{"compound": "amorphous boron lanthanum germanium oxide (La/(B+La+Ge) = 0.4, Ge/(B+La+Ge) = 0.13)", "method": "ML-DFT-r2SCAN", "remark": "a learned potential made the glass", "zero-frequency dielectric constant": 12.9}